Surrogate-model predictions for materials that may not exist:

Task: estimate the ML-r2SCAN result for SiGe(001) with an AuPb2 overlayer.
Answer: interfacial energy per unit area (γ_int) 0.7 J/m²